Predictions of a model fitted to DFT for possibly hypothetical materials (not calculations).

ML-r2SCAN predicts that Ga6Zn2N (P21/c) has an estimated band-gap energy of 0.00 eV.
ML-r2SCANh predicts that ordered BeSnAs1.5P0.5 (C2, monoclinic) (remark: without LO-TO splitting) has a maximum zone-center phonon frequency (no LO-TO splitting) of 564 cm^-1.
ML-r2SCAN predicts that a-Ti0.68Si0.32O1.66N0.23 (remark: a learned potential made the glass) has an energy of formation of -2.67 eV/atom.
ML-r2SCAN+D3 predicts that a-As22Se33S45 (at.%) (remark: a learned potential made the glass) has an energy of formation of 0.03 eV/atom.
ML-r2SCAN gives Er2AlSi2 (P4/mbm, tetragonal) an electrical resistivity at 300 K of 28.4 μΩ-cm.
ML-r2SCAN+rVV10 with HSE06 band edges gives Nb21S8 (100) [I4/m] on a BeS (110) [F-43m] substrate (remark: this method failed a lab check) a Schottky barrier Φ_n of 1.39 eV.
ML-r2SCAN gives a neutral vacancy on the Ba sublattice in BaZnIn4 (Pmma, orthorhombic) (Ba-rich conditions) an E_form of 2.49 eV.
ML-HSE06 predicts that AgB2AsSe2 (P2_1/c, monoclinic) has an estimated band-gap energy of 1.64 eV.
ML-r2SCAN predicts that ScAl2BO6 (Pnma, orthorhombic) (temperature: 300) has a lattice contribution to the thermal conductivity at 300 K (directional average, single isotope per element, r2SCAN + BTE) of 13.6 W/(m K).
ML-r2SCAN gives V6BiB (010) (Cm, monoclinic) an E_vac − E_F of 3.95 eV.
ML-r2SCAN gives BaTeF6 (Fdd2, orthorhombic) an estimated band-gap energy of 6.02 eV.
ML-r2SCAN+rVV10 predicts that BaBi2SO3 (P-1, triclinic) has a formation enthalpy of -1.69 eV/atom.